formula  space group  theory  conduction-band spin splitting Δc [meV]
Cs2TlSn2F7  C2/m  ML-r2SCAN + spin-orbit coupling  0.0
RbCaYBr6  P-31c  ML-r2SCAN + spin-orbit coupling  0.0
TiMn2Bi4O13  P1  ML-r2SCAN + spin-orbit coupling  22.7
SrH2  P63/mmc  ML-r2SCAN + spin-orbit coupling  0.0
Tl2ZnGeSe4  I-42m  ML-r2SCAN + spin-orbit coupling  0.2
Li3Cd2PaTe6  P-1  ML-r2SCAN + spin-orbit coupling  0.0
NaCa3RhO8  P1  ML-r2SCAN + spin-orbit coupling  1.0
CaSiTeO6  P-31c  ML-r2SCAN + spin-orbit coupling  0.0
(NO)(BF3)(B2F7)  P1  ML-r2SCAN + spin-orbit coupling  0.0
SbH34C26N7O9  P-1  ML-r2SCAN + spin-orbit coupling  0.0
C5H6N3NaB7  P21/m  ML-r2SCAN + spin-orbit coupling  0.0
KNa4AsO5  C2/m  ML-r2SCAN + spin-orbit coupling  0.0
CaHg3Se2Br6  Cmc21  ML-r2SCAN + spin-orbit coupling  1.9
SrAlVO5  C2/c  ML-r2SCAN + spin-orbit coupling  0.0
Rb2Ce2ZrSe6  C2/m  ML-r2SCAN + spin-orbit coupling  0.0
CaPdO3  P63mc  ML-r2SCAN + spin-orbit coupling  0.1